# Learned estimates of DFT results for known or invented materials (not calculations)

With ML-r²SCAN+rVV10 with HSE06 band edges, we obtain for ML MoTe2/TiSe2 (remark: this method failed a lab check) an electron barrier height of 1.38 eV. With ML-HSE06 + SOC, we obtain for the In0.25Ga0.75As0.5625Sb0.4375–AlSb heterointerface (substrate: GaSb(001)) (remark: this method failed a lab check) a valence band offset Ev(In0.25Ga0.75As0.5625Sb0.4375) − Ev(AlSb) of 0.26 eV. Calculations on the (331) surface of CaLaZn2 [Fm-3m] with ML-DFT-r2SCAN yield a specific surface energy of 0.91 J m⁻². With ML-DFT-r2SCAN, we obtain for B and Sc on each other's sites in Sc6BS5 [C2/m] (charge: 0) a formation energy of a close antisite pair of 9.32 eV.